Q: What does ML-DFT-r2SCAN give for Hg<sub>2</sub>O<sub>4</sub>Ti in Fmm2?
A: The static ε<sub>r</sub> is 25.

Task: estimate the ML-r2SCAN+U and HSE06 result for CdO<sub>7</sub>PdSn<sub>2</sub> in Cmcm.
Answer: static ε<sub>r</sub> 14

Task: estimate the ML-r2SCAN+U and HSE06 result for LiO<sub>10</sub>SiTi<sub>3</sub>V<sub>3</sub> in P2<sub>1</sub>.
Answer: static ε<sub>r</sub> 15

Task: estimate the ML-DFT-r2SCAN result for Li2TiN2 in P-3m1.
Answer: static ε<sub>r</sub> 107

Q: What does ML-r2SCANh give for Rb2Ti4O9 in P63/m?
A: The static ε<sub>r</sub> is 19.

Task: estimate the ML-DFT-r2SCAN result for MgRh2O4 in Fd-3m.
Answer: static ε<sub>r</sub> 9

Task: estimate the ML-DFT-r2SCAN result for NaVO3 in R3c.
Answer: static ε<sub>r</sub> 22

Task: estimate the ML-r2SCAN and r2SCAN+rVV10 result for Br3H2IU2 in P3m1.
Answer: static ε<sub>r</sub> 9

Task: estimate the ML-DFT-r2SCAN result for La2YGaO6 in P21/c.
Answer: static ε<sub>r</sub> 27

Task: estimate the ML-DFT-r2SCAN result for Na8SnGe7O12 in R3.
Answer: static ε<sub>r</sub> 10

Task: estimate the ML-r2SCANh result for Au<sub>2</sub>HgS<sub>2</sub>SiTe<sub>2</sub> in C2.
Answer: static ε<sub>r</sub> 13

Q: What does ML-r2SCAN and HSE06 give for Sr3Hg2O4F2 in I4/mmm?
A: The static ε<sub>r</sub> is 10.

Q: What does ML-DFT-r2SCAN give for Sc2InN3 in I4/mmm?
A: The static ε<sub>r</sub> is 50.

Task: estimate the ML-r2SCAN and r2SCAN+rVV10 result for Ca<sub>2</sub>Hg<sub>3</sub>Se<sub>6</sub>Zn in P-1.
Answer: static ε<sub>r</sub> 16

Q: What does ML-r2SCAN+U and HSE06 give for O<sub>6</sub>PdSn<sub>2</sub> in P4<sub>2</sub>/mnm?
A: The static ε<sub>r</sub> is 12.

Task: estimate the ML-DFT-r2SCAN result for Br<sub>5</sub>F<sub>20</sub>K<sub>2</sub>Rb<sub>3</sub> in I4/m.
Answer: static ε<sub>r</sub> 7

Task: estimate the ML-DFT-r2SCAN result for CsInSb<sub>4</sub> in C2.
Answer: static ε<sub>r</sub> 13

Task: estimate the ML-DFT-r2SCAN result for SmPO4 in P6222.
Answer: static ε<sub>r</sub> 8

Task: estimate the ML-r2SCAN and r2SCAN+rVV10 result for Ba<sub>2</sub>GeSe<sub>5</sub> in Cm.
Answer: static ε<sub>r</sub> 13

Q: What does ML-r2SCAN and HSE06 give for LaO<sub>12</sub>Y<sub>7</sub> in I2<sub>1</sub>2<sub>1</sub>2<sub>1</sub>?
A: The static ε<sub>r</sub> is 14.

Task: estimate the ML-r2SCANh result for As<sub>2</sub>CoO<sub>6</sub> in C2/c.
Answer: static ε<sub>r</sub> 7

Task: estimate the ML-r2SCAN+rVV10 result for CsI<sub>5</sub>Pb<sub>2</sub> in Cmmm.
Answer: static ε<sub>r</sub> 31

Q: What does ML-DFT-r2SCAN give for CaF<sub>6</sub>Pd in R-3?
A: The static ε<sub>r</sub> is 5.1.

Task: estimate the ML-DFT-r2SCAN result for Ba<sub>2</sub>F<sub>6</sub>OPt in Cc.
Answer: static ε<sub>r</sub> 10

Q: What does ML-DFT-r2SCAN give for BiNb<sub>7</sub>O<sub>19</sub> in P6<sub>3</sub>22?
A: The static ε<sub>r</sub> is 104.

Task: estimate the ML-r2SCAN0 result for F<sub>6</sub>Na<sub>2</sub>Ti in P4<sub>2</sub>/mnm.
Answer: static ε<sub>r</sub> 5.5

Task: estimate the ML-r2SCAN and r2SCAN+rVV10 result for PdB2S4O16 in P-1.
Answer: static ε<sub>r</sub> 4.5

Task: estimate the ML-r2SCAN and HSE06 result for Cu<sub>2</sub>GaGdO<sub>7</sub>Sr<sub>2</sub> in Ima2.
Answer: static ε<sub>r</sub> 14

Q: What does ML-HSEsol give for As<sub>5</sub>BeCd<sub>2</sub>GaSSi<sub>2</sub> in P1?
A: The static ε<sub>r</sub> is 11.

Task: estimate the ML-DFT-r2SCAN result for O<sub>20</sub>Pb<sub>7</sub>Zr<sub>3</sub> in Cmmm.
Answer: static ε<sub>r</sub> 22

Task: estimate the ML-r2SCAN+U and HSE06 result for CaO<sub>7</sub>Ti<sub>3</sub> in R-3.
Answer: static ε<sub>r</sub> 33

Task: estimate the ML-HSE06+D3 result for AgFSSeSn in C2/m.
Answer: static ε<sub>r</sub> 11